These calculated values have been blurred a little, so none is exact.

The highest saddle-point energy for solute jumps obtained with approximate HSE06 hybrid DFT for V_Si-mediated Ge_Si diffusion in 3C-silicon carbide (No. 216, q = 0, unpaired electrons: 2) is 4.9 eV.
Entry for V_Sn-mediated Y_Sn diffusion in rutile tin dioxide (No. 136, q = -5) (remark: r2SCAN's barrier changed by -0.40 eV from the smaller supercell to the larger, so it may not be converged in the cell's size; The guest and the vacancy have formal charges of one sign, so they may repel, and be kept together only by the definition): approximate HSE06 hybrid DFT highest saddle-point energy for solute jumps = about 1.60 eV.
For V_In-mediated Sc_In diffusion in indium phosphide (q = -3), the highest saddle-point energy for solute jumps expected from approximate HSE06 hybrid DFT is 0.62 eV.
System: V_Ga-mediated Fe_Ga diffusion in gallium nitride (q = -3, unpaired electrons: 5); functional: approximate HSE06 hybrid DFT; highest saddle-point energy for solute jumps: 1.39 eV.
Note on V_Zn-mediated Ti_Zn diffusion in zinc oxide (q = 0): highest saddle-point energy for solute jumps with approximate HSE06 hybrid DFT is 1.6 eV.
The value we adopt for the approximate r2SCAN meta-GGA highest saddle-point energy for solute jumps of V_Ga-mediated Zn_Ga diffusion in gallium antimonide (q = -4) (remark: The guest and the vacancy have formal charges of one sign, so they may repel, and be kept together only by the definition) is about 1.46 eV.
The approximate r2SCAN meta-GGA data give the highest saddle-point energy for solute jumps for V_O-mediated F_O diffusion in rhombohedral lithium tantalate (No. 161, q = +3) (remark: The guest and the vacancy have formal charges of one sign, so they may repel, and be kept together only by the definition) as about 1.0 eV.
Estimated highest saddle-point energy for solute jumps for V_Hf-mediated Ta_Hf diffusion in polar orthorhombic hafnium oxide (No. 29, q = -3) (approximate HSE06 hybrid DFT): 2.67 eV.
Here the highest saddle-point energy for solute jumps for V_Si-mediated S_Si diffusion in 3C-silicon carbide (No. 216, q = 0, unpaired electrons: 2) is given by approximate r2SCAN meta-GGA as about 1.75 eV.
Question: For V_Ta-mediated Mo_Ta diffusion in WC-type tantalum nitride (No. 187), what is the highest saddle-point energy for solute jumps in approximate r2SCAN meta-GGA? Answer: 3.90 eV.
What does approximate r2SCAN meta-GGA give for the highest saddle-point energy for solute jumps of Zn migration by the vacancy mechanism in AlAs (F-43m, zinc-blende, on Al's site, paired with a vacancy of Al, charge -4) (remark: The guest and the vacancy have formal charges of one sign, so they may repel, and be kept together only by the definition)? 1.35 eV.
Approximate HSE06 hybrid DFT | V_Zn-mediated Cu_Zn diffusion in zinc-blende ZnS (No. 216, q = -2, unpaired electrons: 1) | highest saddle-point energy for solute jumps | about 1.33 eV
For the highest saddle-point energy for solute jumps of V_B-mediated Be_B diffusion in zinc-blende boron arsenide (No. 216, q = -4) (remark: The guest and the vacancy have formal charges of one sign, so they may repel, and be kept together only by the definition; In r2SCAN a form with the empty site further from the guest, or the host further rearranged, lies up to 0.3 eV below the lowest compact form; The r2SCAN search in 216 sites also met a path whose top is at only about 3.1 eV), approximate HSE06 hybrid DFT yields 2.10 eV.
The table lists the approximate r2SCAN meta-GGA highest saddle-point energy for solute jumps for V_Y-mediated Mg_Y diffusion in bixbyite yttrium oxide (No. 206, q = -4) (remark: The guest and the vacancy have formal charges of one sign, so they may repel, and be kept together only by the definition) as 1.67 eV.
The value we adopt for the approximate r2SCAN meta-GGA highest saddle-point energy for solute jumps of V_O-mediated C_O diffusion in rutile germanium dioxide (No. 136, q = 0, unpaired electrons: 2) (remark: In HSE06 the form with 0 unpaired electrons is 0.08 eV lower, and its own barrier is 2.84 eV) is about 2.68 eV.
The approximate HSE06 hybrid DFT highest saddle-point energy for solute jumps for Al migration by the vacancy mechanism in GaSb (F-43m, zinc-blende, on Ga's site, paired with a vacancy of Ga, charge -3) is 1.94 eV.
Property: highest saddle-point energy for solute jumps; system: V_Cu-mediated Mn_Cu diffusion in copper; approximate r2SCAN meta-GGA value: 0.7 eV.
Based on approximate r2SCAN meta-GGA, the highest saddle-point energy for solute jumps for In migration by the vacancy mechanism in GaN (P63mc, wurtzite, on Ga's site, paired with a vacancy of Ga, charge -3) is estimated at 0.92 eV.
